Learned estimates of DFT results for materials that may not exist

ML-r2SCAN run on GdZn₁₂Co₂Ni₆Ir₃ (P4/mmm) finished: interband contribution to ε2 at 1.5 eV = 26.3
ML-r2SCAN run on TaFeMn₂ (P4/mmm) finished: interband contribution to ε2 at 5 eV = 11.9
ML-r2SCAN run on ScRh2Si (I4/mmm) finished: opaque-surface solar absorptance α_sol = 46.1 %
ML-r²SCAN+U and HSE06 run on Tc₃O₄ (Pnma) finished: sub-gap reflectivity R = 0.316